Estimated by a model fitted to DFT

compound & symmetry & system & functional & remark & result \\
\hline
rutile GeO$_2$ & P4$_2$/mnm & antisite oxygen on the germanium sublattice next to germanium-site sodium ($\mathrm{O_{Ge}}$–$\mathrm{Na_{Ge}}$) & ML-estimated hybrid DFT (HSE06) & - & association energy for ($\mathrm{Na_{Ge}}$–$\mathrm{O_{Ge}}$)$^{×}$ from $\mathrm{Na_{Ge}}$′ + $\mathrm{O_{Ge}}^{•}$ (positive means attraction) 2.72 eV \\
ordered Hf$_{0.5}$Zr$_{0.5}$O$_2$ & Pc & hafnium-site tantalum next to zirconium-site scandium ($\mathrm{Ta_{Hf}}$–$\mathrm{Sc_{Zr}}$), alloy in an ordered configuration & ML-estimated hybrid DFT (HSE06) & - & association energy for ($\mathrm{Sc_{Zr}}$–$\mathrm{Ta_{Hf}}$)$^{×}$ from $\mathrm{Sc_{Zr}}$′ + $\mathrm{Ta_{Hf}}^{•}$ (positive means attraction) 0.25 eV \\
monoclinic HfO$_2$ & - & hafnium-site titanium next to hafnium-site beryllium ($\mathrm{Ti_{Hf}}$–$\mathrm{Be_{Hf}}$) & ML-hybrid DFT (HSE06) & - & association energy for ($\mathrm{Be_{Hf}}$–$\mathrm{Ti_{Hf}}$)′′′′ from $\mathrm{Be_{Hf}}$′′ + $\mathrm{Ti_{Hf}}$′′ (positive means attraction) -0.53 eV \\
bixbyite In$_2$O$_3$ & Ia-3 & interstitial sodium atom next to indium-site hafnium ($\mathrm{Na_{i}}$–$\mathrm{Hf_{In}}$) & estimated hybrid DFT (HSE06) & - & association energy for neutral defects (positive means attraction) -0.32 eV \\
diamond cubic Si & - & interstitial manganese atom next to a single vacancy ($\mathrm{Mn_{i}}$–$\mathrm{V_{Si}}$) & ML-estimated hybrid DFT (HSE06) & - & association energy for E$_F$ at the VBM (positive means attraction) 1.87 eV \\
zinc-blende SiGe & F-43m & As on Si's site next to F on Si's site, an ordered alloy & surrogate hybrid DFT (HSE06) & shallow levels aren't counted & ε(0/+) − E$_v$ 0.44 eV \\
wurtzite AlN & P63mc & Zr on Al's site next to interstitial C & ML-estimated hybrid DFT (HSE06) & - & association energy for ($\mathrm{Zr_{Al}}$–$\mathrm{C_{i}}$)$^{×}$ from $\mathrm{Zr_{Al}}^{•}$ + $\mathrm{C_{i}}$′ (positive means attraction) 1.73 eV \\
β-Si$_3$N$_4$ & - & interstitial carbon atom next to nitrogen-site oxygen ($\mathrm{C_{i}}$–$\mathrm{O_{N}}$) & ML-estimated hybrid DFT (HSE06) & shallow levels aren't counted & ε(3−/−) − E$_v$ 5.47 eV \\
InGaZnO4 & P2/m & La on Ga's site next to O on Ga's site, an ordered alloy & ML-hybrid DFT (HSE06) & shallow levels aren't counted & E$_c$ − ε(−/0) 0.49 eV \\
zinc-blende InP & F-43m & indium-site molybdenum next to indium-site arsenic ($\mathrm{Mo_{In}}$–$\mathrm{As_{In}}$) & estimated hybrid DFT (HSE06) & - & association energy for ($\mathrm{As_{In}}$–$\mathrm{Mo_{In}}$)$^{••}$ from $\mathrm{As_{In}}^{•}$ + $\mathrm{Mo_{In}}^{•}$ (positive means attraction) 0.07 eV \\
θ-Al$_2$O$_3$ & - & aluminum-site silicon next to aluminum-site germanium ($\mathrm{Si_{Al}}$–$\mathrm{Ge_{Al}}$) & ML-predicted hybrid DFT (HSE06) & - & association energy for E$_F$ at the CBM (positive means attraction) 0.32 eV \\
fcc Au & - & tellurium–vacancy pair moving on the gold sublattice & ML-estimated DFT (r2SCAN) & - & migration barrier 0.64 eV \\
B4 ZnO & - & oxygen-site bromine next to zinc-site aluminum ($\mathrm{Br_{O}}$–$\mathrm{Al_{Zn}}$) & ML-estimated hybrid DFT (HSE06) & - & association energy for ($\mathrm{Al_{Zn}}$–$\mathrm{Br_{O}}$)$^{••}$ from $\mathrm{Al_{Zn}}^{•}$ + $\mathrm{Br_{O}}^{•}$ (positive means attraction) -0.83 eV \\
rutile SnO2 & P42/mnm & W on Sn's site next to Zn on Sn's site & ML-predicted hybrid DFT (HSE06) & shallow levels aren't counted & ε(+/2+) − E$_v$ 0.07 eV \\
BN & F-43m & Be on B's site next to Cl on N's site & ML-hybrid DFT (HSE06) & shallow levels aren't counted & ε(−/+) − E$_v$ 5.61 eV \\
monoclinic ZrO$_2$ & - & oxygen self-interstitial next to oxygen-site sulfur ($\mathrm{O_{i}}$–$\mathrm{S_{O}}$) & estimated hybrid DFT (HSE06) & - & association energy for ($\mathrm{S_{O}}$–$\mathrm{O_{i}}$)$^{••••}$ from $\mathrm{S_{O}}^{••••}$ + $\mathrm{O_{i}}^{×}$ (positive means attraction) 3.12 eV \\
sinoite (Si$_2$N$_2$O) & - & silicon-site magnesium next to oxygen-site carbon ($\mathrm{Mg_{Si}}$–$\mathrm{C_{O}}$) & ML-hybrid DFT (HSE06) & shallow levels aren't counted & ε(0/+) − E$_v$ 1.66 eV \\
α-SnO & P4/nmm & Cd on Sn's site next to Ga on Sn's site & ML-estimated hybrid DFT (HSE06) & shallow levels aren't counted & E$_c$ − ε(−/+) 0.47 eV \\
cubic Y$_2$O$_3$ & - & interstitial iron atom next to an interstitial fluorine atom ($\mathrm{Fe_{i}}$–$\mathrm{F_{i}}$) & surrogate hybrid DFT (HSE06) & - & association energy for ($\mathrm{F_{i}}$–$\mathrm{Fe_{i}}$)$^{×}$ from $\mathrm{F_{i}}$′ + $\mathrm{Fe_{i}}^{•}$ (positive means attraction) 0.5 eV \\
β-Ga$_2$O$_3$ & C2/m & interstitial carbon atom next to gallium-site iron ($\mathrm{C_{i}}$–$\mathrm{Fe_{Ga}}$) & surrogate hybrid DFT (HSE06) & - & association energy for E$_F$ at the CBM (positive means attraction) 0.53 eV \\
zircon-type ZrSiO$_4$ & - & silicon monovacancy next to zirconium-site tin ($\mathrm{V_{Si}}$–$\mathrm{Sn_{Zr}}$) & estimated hybrid DFT (HSE06) & - & association energy for ($\mathrm{Sn_{Zr}}$–$\mathrm{V_{Si}}$)$^{•}$ from $\mathrm{Sn_{Zr}}^{•}$ + $\mathrm{V_{Si}}^{×}$ (positive means attraction) 0.82 eV \\
low quartz (SiO$_2$) & - & oxygen-site phosphorus next to silicon-site lutetium ($\mathrm{P_{O}}$–$\mathrm{Lu_{Si}}$) & surrogate hybrid DFT (HSE06) & - & association energy for ($\mathrm{Lu_{Si}}$–$\mathrm{P_{O}}$)$^{•}$ from $\mathrm{Lu_{Si}}^{×}$ + $\mathrm{P_{O}}^{•}$ (positive means attraction) 3.26 eV \\
diamond-cubic Ge & - & interstitial nickel atom next to an interstitial chromium atom ($\mathrm{Ni_{i}}$–$\mathrm{Cr_{i}}$) & ML-predicted hybrid DFT (HSE06) & - & association energy for ($\mathrm{Cr_{i}}$–$\mathrm{Ni_{i}}$)$^{•}$ from $\mathrm{Cr_{i}}^{•}$ + $\mathrm{Ni_{i}}^{×}$ (positive means attraction) 0.28 eV \\
periclase (MgO) & - & magnesium-site lanthanum next to magnesium-site boron ($\mathrm{La_{Mg}}$–$\mathrm{B_{Mg}}$) & ML-predicted hybrid DFT (HSE06) & shallow levels aren't counted & ε(0/+) − E$_v$ 5.59 eV \\
2H-WS2 & P63/mmc & vacancy of S next to interstitial Li & surrogate hybrid DFT (HSE06) & - & association energy for E$_F$ at the CBM (positive means attraction) 1 eV \\
wurtzite BeO & P6$_3$mc & diffusion of interstitial sulfur, charge state +2 & ML-predicted DFT (r2SCAN) & - & migration barrier 1.85 eV \\
hexagonal La$_2$O$_3$ & P-3m1 & interstitial cobalt atom next to lanthanum-site yttrium ($\mathrm{Co_{i}}$–$\mathrm{Y_{La}}$) & ML-estimated hybrid DFT (HSE06) & shallow levels aren't counted & ε(0/+) − E$_v$ 4.1 eV \\
rhombohedral YOF & R-3m & diffusion of interstitial vanadium, charge state +1 & ML-hybrid DFT (HSE06) & - & migration barrier 1.96 eV \\
C & Fd-3m & carbon self-interstitial next to substitutional cadmium ($\mathrm{C_{i}}$–$\mathrm{Cd_{C}}$) & ML-estimated hybrid DFT (HSE06) & shallow levels aren't counted & E$_c$ − ε(−/0) 2.37 eV \\
4H-SiC & - & carbon-site tellurium next to silicon-site gallium ($\mathrm{Te_{C}}$–$\mathrm{Ga_{Si}}$) & ML-predicted hybrid DFT (HSE06) & - & association energy for ($\mathrm{Ga_{Si}}$–$\mathrm{Te_{C}}$)′ from $\mathrm{Ga_{Si}}$′ + $\mathrm{Te_{C}}^{×}$ (positive means attraction) 0.39 eV \\
cubic GaSb & - & gallium-site calcium next to gallium-site aluminum ($\mathrm{Ca_{Ga}}$–$\mathrm{Al_{Ga}}$) & estimated hybrid DFT (HSE06) & - & association energy for ($\mathrm{Al_{Ga}}$–$\mathrm{Ca_{Ga}}$)′ from $\mathrm{Al_{Ga}}^{×}$ + $\mathrm{Ca_{Ga}}$′ (positive means attraction) 0 eV \\
zinc-blende CdTe & F-43m & interstitial iron atom next to tellurium-site arsenic ($\mathrm{Fe_{i}}$–$\mathrm{As_{Te}}$) & ML-hybrid DFT (HSE06) & - & association energy for ($\mathrm{As_{Te}}$–$\mathrm{Fe_{i}}$)$^{×}$ from $\mathrm{As_{Te}}$′ + $\mathrm{Fe_{i}}^{•}$ (positive means attraction) 0.6 eV \\